{"formula": "Al₂P₄Sr₃", "sg": "No. 58", "xc": "ML-r2SCAN+rVV10", "universal anisotropy index": 0.42}
{"formula": "Bi₆Ga₄S₉Te₅Y₁₈", "sg": "No. 6", "xc": "ML-r2SCAN+rVV10", "universal anisotropy index": 0.53}
{"formula": "RuTl₃", "sg": "No. 221", "xc": "ML-r2SCAN", "universal anisotropy index": 0.45}
{"formula": "Na₂Te₃Th", "sg": "No. 12", "xc": "ML-r2SCAN+rVV10", "universal anisotropy index": 0.45}
{"formula": "Be₂Cu", "sg": "No. 164", "xc": "ML-r2SCAN", "universal anisotropy index": 0.70}
{"formula": "S₈Sc₃Tl₃U", "sg": "No. 166", "xc": "ML-r2SCAN+rVV10", "universal anisotropy index": 0.94}
{"formula": "Ti5RuCu4", "sg": "P4/mmm", "xc": "ML-r2SCAN", "universal anisotropy index": 0.67}
{"formula": "LaNNiSi", "sg": "No. 129", "xc": "ML-r2SCAN", "universal anisotropy index": 0.253}
{"formula": "MnNi₂PdPt", "sg": "No. 11", "xc": "ML-r2SCAN", "universal anisotropy index": 0.82}
{"formula": "Bi₂Te₁₃Zr₅", "sg": "No. 146", "xc": "ML-r2SCAN", "universal anisotropy index": 1.43}
{"formula": "Sc4MnAu2Zn", "sg": "R-3m", "xc": "ML-r2SCAN", "universal anisotropy index": 0.55}
{"formula": "C₁₂H₁₄O₄S₃", "sg": "No. 2", "xc": "ML-r2SCAN+rVV10", "universal anisotropy index": 3.5}
{"formula": "Au₂Cu₃Ni", "sg": "No. 65", "xc": "ML-r2SCAN", "universal anisotropy index": 2.01}
{"formula": "InNi₂PtSc₂Y₃", "sg": "No. 38", "xc": "ML-r2SCAN", "universal anisotropy index": 1.01}
{"formula": "Cs4Sr3Li2Cr6Se15", "sg": "R3m", "xc": "ML-r2SCAN", "universal anisotropy index": 0.38}
{"formula": "K₂O₅Zr₂", "sg": "No. 52", "xc": "ML-r2SCAN", "universal anisotropy index": 0.81}
{"formula": "Hf₇P₄", "sg": "No. 12", "xc": "ML-r2SCAN", "universal anisotropy index": 0.50}
{"formula": "GaInS₆Sc₂", "sg": "No. 47", "xc": "ML-r2SCAN", "universal anisotropy index": 0.47}
{"formula": "InPd₂RhSn₂Y₃", "sg": "No. 38", "xc": "ML-r2SCAN", "universal anisotropy index": 0.82}
{"formula": "AlIr₅Zr₂", "sg": "No. 55", "xc": "ML-r2SCAN", "universal anisotropy index": 0.195}
{"formula": "Cd₂Li₂O₁₃Si₅", "sg": "No. 2", "xc": "ML-r2SCAN", "universal anisotropy index": 0.99}
{"formula": "AsNi₈Si₂", "sg": "No. 12", "xc": "ML-r2SCAN", "universal anisotropy index": 2.22}
{"formula": "Ag₁₂As₃Cu₂In₃Mg₁₂", "sg": "No. 123", "xc": "ML-r2SCAN", "universal anisotropy index": 1.76}
{"formula": "C₃Hf₂Nb", "sg": "No. 71", "xc": "ML-r2SCAN", "universal anisotropy index": 0.031}